At room temperature, AlMgAsO5 [P2_1/c] has an ML-estimated electron effective mass of 0.58 m₀.